Predictions of a model fitted to DFT for possibly hypothetical materials.

[ML-r2SCAN+rVV10] trigonal Sb2Te (0001)/cubic Cs2SnCl6 (111) junction (remark: this method failed a lab check): ideal work of separation = 0.2 J/m^2
[ML-r2SCAN+rVV10] rutile-type RuO2 (100)/cubic TiC (100) junction (remark: this method failed a lab check): ideal work of separation = 2.2 J/m^2